Surrogate-model predictions

When vacancy-mediated As diffusion in NiSi2 [Fm-3m] (fluorite-type, on Ni's site, paired with a vacancy of Ni) is calculated with estimated r2SCAN, the migration energy is 3.16 eV.
We ran ML-predicted HSE06 on C(i), q = 0 in AlN (wurtzite) and found that its migration enthalpy is 1.89 eV.